Estimates from a network trained on simulations for possibly hypothetical materials (not simulated directly).

At the ML-r2SCAN+rVV10 level, rhombohedral RbYS$_{2}$(11$\bar{2}$0) on top of orthorhombic Ag$_{3}$AsS$_{4}$(010) (remark: this method failed a lab check) shows a separation work of 0.62 J m⁻².

According to ML-r2SCAN+rVV10, P-3m1 Co2AlSi2(01-11) on Fm-3m VN(100), fit 2 (remark: this method failed a lab check) has a separation work of 1.90 J m⁻².

At the ML-r2SCAN+rVV10 level, SiC(110) [F$\bar{4}$3m] on top of orthorhombic RuSb$_{2}$(010), fit 2 (remark: this method failed a lab check) shows a separation work of 1.83 J m⁻².

At the ML-r2SCAN+rVV10 level, hexagonal K$_{3}$Sb(0001) on top of monoclinic TiS$_{3}$(001) (remark: this method failed a lab check) shows a separation work of 0.62 J m⁻².

According to ML-r2SCAN+rVV10, rhombohedral LaAlO$_{3}$(0001) on top of cubic LiI(100) (remark: this method failed a lab check) has a separation work of 0.74 J m⁻².

According to ML-r2SCAN+rVV10, cubic Mg$_{3}$NF$_{3}$(100) on top of trigonal Te(10$\bar{1}$0) (remark: this method failed a lab check) has a separation work of 0.39 J m⁻².

According to ML-r2SCAN+rVV10, P63/mmc Ti2AlN(0001) on P42/ncm AuBr(001) (remark: this method failed a lab check) has a separation work of 2.66 J m⁻².

At the ML-r2SCAN+rVV10 level, cubic VN(100) on top of rhombohedral Al$_{2}$O$_{3}$(0001) (remark: this method failed a lab check) shows a separation work of 1.20 J m⁻².